Estimates from a network trained on simulations for real and hypothetical materials (not simulated directly)

ML-r2SCAN+rVV10 gives amorphous Sb41S59 (remark: a learned potential made the glass) a formation energy of -0.19 eV/atom. ML-r2SCAN predicts that amorphous Co38Si15Zr24P23 (remark: a learned potential made the glass) has a formation energy of -0.68 eV/atom. ML-r2SCAN+rVV10 predicts that glassy silver-germanium-silicon-antimony (28 at.% Ag, 11 at.% Ge, 34 at.% Si and 27 at.% Sb) (remark: a learned potential made the glass) has a formation energy of 0.24 eV/atom. ML-r2SCAN+rVV10 predicts that amorphous Ga10Se90 (remark: a learned potential made the glass) has a formation energy of -0.07 eV/atom.